Estimates for ideal, clean interfaces

Q: What does estimated r2SCAN+rVV10 give for a BAs(110) [F-43m]/BaSnO3(110) [Pm-3m] stack?
A: The work of separation is 2.22 J/m².

Q: What does estimated r2SCAN+rVV10 give for a TaGe2(0001) [P6_222]/V2GaC(0001) [P6_3/mmc] stack?
A: The work of separation is 5.33 J/m².

Q: What does estimated r2SCAN+rVV10 give for a NdN(100) [Fm-3m]/FeS2(100) [Pa-3] stack?
A: The work of separation is 1.54 J/m².

Q: What does estimated r2SCAN+rVV10 give for a KLaS2(10-11) [R-3m]/Bi4Te3(10-14) [R-3m] stack?
A: The work of separation is 0.48 J/m².

Q: What does estimated r2SCAN+rVV10 give for a CuAu(101) [P4/mmm]/Be(10-10) [P6_3/mmc] stack?
A: The work of separation is 3.17 J/m².

Q: What does estimated r2SCAN+rVV10 give for a CsPbCl3(100) [Pm-3m]/RuS2(100) [Pa-3] stack?
A: The work of separation is 0.58 J/m².

Q: What does estimated r2SCAN+rVV10 give for a Li(110) [Im-3m]/Ir3Ge7(100) [Im-3m] stack?
A: The work of separation is 2.23 J/m².

Task: estimate the estimated r2SCAN+rVV10 result for a Cu(001)/Zr-terminated CaZrO3(010) stack (remark: this method failed a lab check: a work of adhesion's change between two substrates).
Answer: work of separation 1.28 J/m²

Task: estimate the estimated r2SCAN+rVV10 result for P-4m2 AlInP2(100) [zincblende (110)] on Pm-3m ScF3(110).
Answer: work of separation 1.37 J/m²

Q: What does estimated r2SCAN+rVV10 give for a Ti3SiC2(0001) [P6_3/mmc]/ZrW2(111) [Fd-3m] stack?
A: The work of separation is 5.5 J/m².

Task: estimate the estimated r2SCAN+rVV10 result for Fm-3m KH(100) on P42/mnm SnO2(100).
Answer: work of separation 0.61 J/m²

Task: estimate the estimated r2SCAN+rVV10 result for a CaHI(001) [P4/nmm]/Ge(100) [Fd-3m] stack.
Answer: work of separation 0.32 J/m²

Q: What does estimated r2SCAN+rVV10 give for a NiAl(110) [Pm-3m]/MgGeP2(101) [I-42d] stack (remark: this method failed a lab check: work of separation)?
A: The work of separation is 1.43 J/m².

Q: What does estimated r2SCAN+rVV10 give for a Mg(0001)/LiNbO3(11−20) stack (remark: this method failed a lab check: a work of adhesion's change between two substrates)?
A: The work of separation is 1.14 J/m².

Task: estimate the estimated r2SCAN+rVV10 result for a LaBi(100) [Fm-3m]/BaSi2O5(100) [Pnma] stack (remark: this method failed a lab check: work of separation).
Answer: work of separation 0.63 J/m²

Q: What does estimated r2SCAN+rVV10 give for a Co(0001) [P6_3/mmc]/BaBr2(101) [Pnma] stack (remark: this method failed a lab check: work of separation)?
A: The work of separation is 0.51 J/m².